cubic GaNb₄Se₄S₄ (#216) / ML-r2SCAN meta-GGA / Drude plasma frequency: 0.88 eV
monoclinic Ca₂Ag₂Sn (#15) / ML-r2SCAN meta-GGA / Drude plasma frequency: 2.05 eV
hexagonal Y₆OsTe₂ (#189) / ML-r2SCAN+rVV10, from the Fermi surface / ⟨ħω_p⟩: 1.81 eV
cubic CaYIrSn (#216) / ML-r2SCAN meta-GGA / Drude plasma frequency: 3.61 eV
trigonal Nd₂HfAl₄Rh₂Au₆ (#164) / an ML model of the bands' velocities (r2SCAN, with PBEsol's spin-orbit correction) / Drude plasma frequency calculated with r2SCAN: 3.87 eV
triclinic MgSiRh₂ (#1) / ML-r2SCAN meta-GGA / Drude plasma frequency: 2.59 eV
hexagonal Ca₂MnGa₃ (#194) / ML-r2SCAN meta-GGA / Drude plasma frequency: 3.02 eV
monoclinic Ca₂PdAl (#11) / ML-r2SCAN meta-GGA / Drude plasma frequency: 3.93 eV
tetragonal Mg₁₂Zr₁₂Sc₃NiPt (#125) / ML-r2SCAN meta-GGA / Drude plasma frequency: 2.36 eV
tetragonal Ta₄AgNi (#124) / ML-r2SCAN meta-GGA / Drude plasma frequency: 2.99 eV
rhombohedral Ca₂In₅Cu₄Rh (#166) / ML-r2SCAN meta-GGA / Drude plasma frequency: 4.81 eV
PtAuIn2 (P4/mmm) / ML-r2SCAN meta-GGA / Drude plasma frequency: 7.77 eV